Surrogate-model predictions for possibly hypothetical materials.

Task: estimate the ML-r²SCAN+rVV10 result for glassy Ag₁₈Se₅₅S₂₇ (remark: a learned potential made the glass).
Answer: tensile modulus 21.6 GPa

Q: What does ML-r²SCAN+rVV10 give for amorphous C56Ir44 at 2.406 g/cm³ (remark: a learned potential made the glass)?
A: The tensile modulus is 224 GPa.

Task: estimate the ML-r²SCAN+rVV10 result for amorphous B74Si26 oxynitride with 14% N (remark: a learned potential made the glass).
Answer: tensile modulus 44.9 GPa

Q: What does ML-r²SCAN+rVV10 give for amorphous Y52Ti41Zr7 oxide (remark: a learned potential made the glass)?
A: The tensile modulus is 120 GPa.

Task: estimate the ML-r2SCAN result for melt-quenched amorphous Co₆₈Ga₂₂Hf₇B₃ (remark: a learned potential made the glass; the modulus is about 15% above a fully relaxed glass's).
Answer: tensile modulus 135 GPa

Q: What does ML-r²SCAN+rVV10 give for glassy 65.2Ta₂O₅–8.7In₂O₃–15.7WO₃–10.4MgO (mol%) (remark: a learned potential made the glass)?
A: The tensile modulus is 85 GPa.

Q: What does ML-r²SCAN+rVV10 give for amorphous Si97B3 oxynitride with 52% N (remark: a learned potential made the glass)?
A: The tensile modulus is 165 GPa.

Q: What does ML-r²SCAN+rVV10 give for glassy Si₇₂C₂₈ (2.241 g/cm3) (remark: a learned potential made the glass)?
A: The tensile modulus is 127 GPa.

Task: estimate the ML-r²SCAN+rVV10 result for amorphous As76Ba17Ta7 oxide (remark: a learned potential made the glass).
Answer: tensile modulus 45.0 GPa

Q: What does ML-r²SCAN+rVV10 give for glassy Si₂₆Ga₆Te₄₉S₁₉ (remark: a learned potential made the glass)?
A: The tensile modulus is 16.9 GPa.

Q: What does ML-r²SCAN+rVV10 give for amorphous Ti51Si44B5 oxynitride with 35% N (remark: a learned potential made the glass)?
A: The tensile modulus is 129 GPa.

Task: estimate the ML-r²SCAN+rVV10 result for glassy Si₇S₆₇Se₂₆ (remark: a learned potential made the glass).
Answer: tensile modulus 10.6 GPa

Q: What does ML-r²SCAN+rVV10 give for glassy 56.8TeO₂–33.9TiO₂–6.6Nb₂O₅–2.7Bi₂O₃ (mol%) (remark: a learned potential made the glass)?
A: The tensile modulus is 61 GPa.

Q: What does ML-r²SCAN+rVV10 give for amorphous Al41Y22Bi21Si16 oxide (remark: a learned potential made the glass)?
A: The tensile modulus is 92 GPa.

Q: What does ML-r²SCAN+rVV10 give for glassy 84.4SnO₂–9.2Al₂O₃–6.4Ga₂O₃ (mol%) (remark: a learned potential made the glass)?
A: The tensile modulus is 136 GPa.

Task: estimate the ML-r²SCAN+rVV10 result for amorphous Al48Si42Zr10 oxide (remark: a learned potential made the glass).
Answer: tensile modulus 100 GPa

Q: What does ML-r²SCAN+rVV10 give for amorphous Zr42Si25B18Mg15 oxide (remark: a learned potential made the glass)?
A: The tensile modulus is 99 GPa.

Task: estimate the ML-r²SCAN+rVV10 result for glassy Si₆₂As₁₂Ga₂₆ (remark: a learned potential made the glass).
Answer: tensile modulus 91 GPa

Q: What does ML-r²SCAN+rVV10 give for glassy 59Al₂O₃–41Ga₂O₃ (mol%) (remark: a learned potential made the glass)?
A: The tensile modulus is 141 GPa.

Q: What does ML-r²SCAN+rVV10 give for glassy 56.4SiO₂–37.2SrO–6.4Al₂O₃ (mol%) (remark: a learned potential made the glass)?
A: The tensile modulus is 66 GPa.

Q: What does ML-r²SCAN+rVV10 give for glassy C₈₇B₉N₄ (3.338 g/cm3) (remark: a learned potential made the glass)?
A: The tensile modulus is 723 GPa.

Task: estimate the ML-r²SCAN+rVV10 result for amorphous Sb24Ge13In63 (remark: a learned potential made the glass).
Answer: tensile modulus 40.9 GPa

Task: estimate the ML-r²SCAN+rVV10 result for glassy Sb₂₀As₁₁Ge₉Se₆₀ (remark: a learned potential made the glass).
Answer: tensile modulus 16.8 GPa

Task: estimate the ML-r²SCAN+rVV10 result for amorphous As7Ge2Sb6Se85 (remark: a learned potential made the glass).
Answer: tensile modulus 13.1 GPa

Q: What does ML-r²SCAN+rVV10 give for glassy Sb₁₉Ge₂₁Se₆₀ (remark: a learned potential made the glass)?
A: The tensile modulus is 19.0 GPa.

Q: What does ML-r²SCAN+rVV10 give for glassy 47.1Al₂O₃–52.9WO₃ (mol%) (remark: a learned potential made the glass)?
A: The tensile modulus is 80 GPa.

Q: What does ML-r²SCAN+rVV10 give for amorphous La46N37Al13V4 oxide (remark: a learned potential made the glass)?
A: The tensile modulus is 65 GPa.

Q: What does ML-r²SCAN+rVV10 give for glassy 72.3SiO₂–14.9GeO₂–6.4Al₂O₃–6.4SrO (mol%) (remark: a learned potential made the glass)?
A: The tensile modulus is 64 GPa.

Q: What does ML-r²SCAN+rVV10 give for glassy 50HfO₂–39TiO₂–11ZrO₂ (mol%) (remark: a learned potential made the glass)?
A: The tensile modulus is 138 GPa.

Task: estimate the ML-r²SCAN+rVV10 result for glassy Si₀.₅₉Ta₀.₄₁O₁.₆₀₄N₀.₄₀₁ (remark: a learned potential made the glass).
Answer: tensile modulus 94 GPa

Q: What does ML-r²SCAN+rVV10 give for glassy 60.1ZnO–12.1Al₂O₃–24.3MgO–3.5Ga₂O₃ (mol%) (remark: a learned potential made the glass)?
A: The tensile modulus is 104 GPa.

Task: estimate the ML-r²SCAN+rVV10 result for glassy 42.4Al₂O₃–48.5HfO₂–9.1La₂O₃ (mol%) (remark: a learned potential made the glass).
Answer: tensile modulus 135 GPa